Surrogate-model predictions

According to ML-HSE06, Be on Ga's site next to Sr on Ga's site in wurtzite GaN (remark: shallow levels aren't counted) has a (0/-1) level measured from the valence band maximum of 0.86 eV.
At the ML-estimated HSE06 level, interstitial K paired with the As-on-Ga substitution at nearest-neighbour distance in cubic GaAs (remark: shallow levels aren't counted) shows a +2/+1 level, VBM-referenced of 0.25 eV.
According to surrogate HSE06, the Cu interstitial directly beside a single Nb atom replacing Hf in monoclinic HfO2 (space group P21/c) (remark: shallow levels aren't counted) has a transition level above valence band (+1/0) of 4.09 eV.
According to ML-predicted HSE06, the nearest-neighbour configuration of a single Cl atom replacing O and an extra C atom between lattice sites in alpha-Al2O3 (space group R-3c) (remark: shallow levels aren't counted) has a transition level above valence band (+2/+1) of 3.43 eV.
At the surrogate HSE06 level, In at a site normally held by Zr next to Cu at an interstitial site in monoclinic ZrO2 (remark: shallow levels aren't counted) shows a transition level above valence band (+1/0) of 2.67 eV.
According to estimated HSE06, a chlorine interstitial beside an indium vacancy in zinc-blende InP (space group F-43m) (remark: shallow levels aren't counted) has a (-1/-2) level measured from the valence band maximum of 0.93 eV.
At the estimated HSE06 level, Pt on Ge's site next to Pt on Si's site in zinc-blende SiGe (space group F-43m) (an ordered alloy) (remark: shallow levels aren't counted) shows a location of ε(0/-1) above the valence band edge of 0.59 eV.
According to ML-estimated HSE06, an extra F atom between lattice sites immediately neighbouring one Cr atom in an interstitial position in CaF2 (space group Fm-3m) (remark: shallow levels aren't counted) has a thermodynamic charge transition level (0/-1) from the valence band of 6.9 eV.
According to ML-estimated HSE06, Ga substituting for Si adjacent to the Cr interstitial in α-quartz SiO2 (remark: shallow levels aren't counted) has a +1/0 thermodynamic level (from VBM) of 3.9 eV.
According to estimated HSE06, a nearest-neighbor pair of a carbon atom at an interstitial site and an yttrium atom occupying a beryllium site in wurtzite BeO (space group P63mc) (remark: shallow levels aren't counted) has a transition level above valence band (-1/-3) of 8.88 eV.
At the ML-estimated HSE06 level, Ga in place of one Si atom paired with Lu replacing a Si atom in β-Si3N4 (remark: shallow levels aren't counted) shows a transition level above valence band (-1/-2) of 1.7 eV.
According to ML-estimated HSE06, the As_O-La_Zr pair in HfZrO4 (space group Pc) (an ordered alloy) (remark: shallow levels aren't counted) has a 0/-2 level, VBM-referenced of 2.83 eV.
At the surrogate HSE06 level, a complex of a C_Hf substitution and Nb in place of one Hf atom in hafnon (HfSiO4) (remark: shallow levels aren't counted) shows a thermodynamic charge transition level (0/-1) from the valence band of 4.4 eV.
According to estimated HSE06, the Ca_In-O_i pair in bixbyite In2O3 (remark: shallow levels aren't counted) has a thermodynamic charge transition level (+2/+1) from the valence band of 0.18 eV.
At the ML-predicted HSE06 level, a complex of a P atom occupying a N site and an extra, interstitial Cu atom in Si2N2O (space group Cmc21) (remark: shallow levels aren't counted) shows a transition level above valence band (+1/-1) of 4.52 eV.
At the ML-estimated HSE06 level, the Sn-on-Zn substitution as a nearest neighbour of the Nb-on-Ga substitution in crystalline InGaZnO4, with Ga and Zn ordered in rows (remark: shallow levels aren't counted) shows a E(+3/+2) − E_VBM of 2.56 eV.